- Ce2Pt2Cd (111) (P4/mbm): ML-r2SCAN meta-GGA surface formation energy 1.06 J/m^2
- ZrSc3Al3InB4 (Pmmm): ML-r2SCAN meta-GGA intraband plasma frequency 3.71 eV
- ErCo5P3 (Pnma): ML-r2SCAN meta-GGA formation energy -0.80 eV/atom
- Y3RhAu2In3 (P-62m), neutral Y vacancy, Y-rich: ML-r2SCAN meta-GGA E_form 3.41 eV
- Ca2CdSO6 (P2_1/c): ML-r2SCAN+rVV10 shear modulus 62 GPa
- NaTaxSb1−xO3 (x = 0.25)/SrZrO3 heterostructure, coherently strained to (001)-oriented Sr0.5Pb0.5Zr0.25Ge0.75O3: an ML model of a dielectric-dependent hybrid + SOC (remark: this method failed a lab check) Ev(NaTa0.25Sb0.75O3) - Ev(SrZrO3) -0.31 eV
- Ta2B on AlGaN2(000-1): ML-r2SCAN with HSE06 band edges (remark: this method failed a lab check) electron Schottky barrier 1.20 eV
- kesterite Ag2ZnSiSe4, substitutional Li on the Zn site, at the chemical potential limit most favorable to the defect: ML-r2SCAN with HSE06 band edges (remark: further charges may be stable) defect formation energy E^f for a mid-gap Fermi level -0.07 eV
- BeCu15Te13 (I4/m): ML-DFT (PBEsol) resistivity ρ at 300 K 57 uOhm cm
- Nb2CuSi6 (Immm): ML-DFT-LDA shear modulus 121 GPa
- Cd2AgBiPbI4Cl6 (P-1): ML-r2SCAN+rVV10 effective mass of holes 1.77 mₑ
- Pd(111)/1L SnS2 contact: ML-r2SCAN+rVV10 ideal work of separation (unrelaxed) 1.82 J/m^2
- GaAs0.3125P0.5Sb0.1875/GaP1−xSbx (x = 0.75) heterostructure, coherently strained to (001)-oriented InP: ML-HSE06 + SOC (remark: this method failed a lab check) Ec(GaP0.25Sb0.75) - Ec(GaAs0.3125P0.5Sb0.1875) 0.24 eV
- CsTbS2 (R-3m): ML-r2SCAN meta-GGA incompressibility 45.8 GPa
- CaMg2Ti2O7 (Imm2), 300 K: ML-r2SCAN meta-GGA kL (no isotope scattering) 5.3 W/mK
- Tl4Ca8BiTiTa10S39 (P1): ML-r2SCAN meta-GGA formation energy -1.37 eV/atom
- SrNa2Se2 (201) (Pnma): ML-r2SCAN meta-GGA surface formation energy 0.44 J/m^2
- Y12InGaSe10 (C2/m): ML-r2SCAN+rVV10 formation energy -1.87 eV/atom
- Ag(111) on NbO(110) (niobium monoxide structure): ML-r2SCAN+rVV10 (remark: this method failed a lab check) W_sep 2.08 J/m^2
- cubic Li2O(111) on a monoclinic BiS2(10-1) substrate: ML-r2SCAN+rVV10 with HSE06 band edges Ev(Li2O) - Ev(BiS2) -0.51 eV
- InGe2B12 (Pnma): ML-r2SCAN+rVV10 incompressibility 163 GPa
- KxAg1−xNbO3 (x = 0.5)/KTaO3 heterostructure, coherently strained to (001)-oriented BaTiO3: an ML model of a dielectric-dependent hybrid + SOC (remark: this method failed a lab check) Ev(K0.5Ag0.5NbO3) - Ev(KTaO3) 0.48 eV
- Ag3SbSe3 (11-20) (R3c): an ML model of the study of adsorption in HSE06 (starting from r2SCAN+rVV10's structures) sulfur adsorption energy calculated with the HSE06 hybrid functional 0.68 eV
- Sc2In2Ga3Co8Pt (P-3m1): ML-r2SCAN meta-GGA intraband plasma frequency 2.74 eV
- Mg9Si4B2 (I-42m): ML-r2SCAN meta-GGA intraband plasma frequency 2.94 eV
- Cd2SnTe3 (R3m): ML-r2SCAN meta-GGA optical dielectric constant calculated with r2SCAN 11.2
- Li2GeOS2 (Cmc2_1): ML-r2SCAN meta-GGA optical dielectric constant calculated with r2SCAN 3.85
- BaBrF (Pnma): ML-r2SCAN meta-GGA optical dielectric constant calculated with r2SCAN 3.06
- amorphous Ti53Al47 oxide: ML-r2SCAN meta-GGA (remark: a learned potential made the glass) static relative permittivity εr 18.2
- Pm-3m TaIr3(100) on C2/m Ga2O3(100): ML-r2SCAN+rVV10 with HSE06 band edges (remark: this method failed a lab check) electron Schottky barrier 0.21 eV
- Zn12GaAg4Pd (P-62m): ML-r2SCAN meta-GGA incompressibility 99 GPa
- Ti2Ga/H-terminated diamond(110) interface: ML-r2SCAN meta-GGA specific interface energy γi 0.92 J/m^2